A machine-learned model estimated all of the following values to approximate the stated functional; they are not calculations or measurements. Some random noise has been added.

The ML-HSE06 result for the E_bind (positive = bound) for neutral pair from neutral constituents of the Ni-S pair (NiSn–SO) in rutile tin dioxide is about 1.0 eV.
For the Nb_i defect at the junction of VSi2 and SiGe(001) (remark: an idealized interface), we find the ML-r2SCAN segregation energy to be -2.95 eV.
Density functional theory with ML-r2SCAN puts the interfacial work of separation for Ca(111)/Al-terminated Ti2AlC(0001) with magnesium at a dose of 4.1e14 cm^-2 between film and substrate (remark: not checked against measurements) at 1.30 J/m2.
The ML-HSE06 data give the pairing energy (neutral defects, energy released on pairing) for a C–Zr defect pair (Cᵢ–Zr_Ge) in zinc-blende Si₀.₅Ge₀.₅ (F4̄3m, no. 216, alloy with ordered site occupancy) as 2.7 eV.
